Learned estimates of DFT results (not simulated directly).

| formula | space group | system | functional | migration barrier [eV] |
|---|---|---|---|---|
| RaGe4O9 | P-6c2 | Ge migration by the vacancy mechanism, charge: 3, path: the easiest | ML-r2SCAN on a learned potential's paths | 1.4 |
| Sr2TiO4 (strontium titanium oxide) | P4_122 | Sr vacancy hopping, ion charge: 2, path: the easiest | ML-r2SCAN on a learned potential's paths | 1.0 |
| SrCa3V4O14 (strontium calcium vanadium oxide) | P-3m1 | Sr vacancy hopping, ion charge: 2, path: the easiest | ML-r2SCAN on a learned potential's paths | 1.6 |
| NaSr5GeSe5 | Cm | Sr migration by the vacancy mechanism, charge: 1, path: the easiest | ML-r2SCAN on a learned potential's paths | 1.3 |
| K2PuF6 | Immm | F migration by the interstitial mechanism, charge: 1, path: the easiest | ML-HSE06 on a learned potential's paths | 0.4 |
| HgI2 (mercury iodide) | Pnma | I interstitial migration, ion charge: -1, path: the easiest | ML-r2SCAN+rVV10 on a learned potential's paths | 0.2 |
| Ga2NSe | P6_3/mmc | Se interstitial migration, path: the easiest | ML-r2SCAN on a learned potential's paths | 0.6 |
| Ca3AlTl4Ga16Co7 | C222 | Ga interstitial migration, path: the easiest | ML-r2SCAN on a learned potential's paths | 0.5 |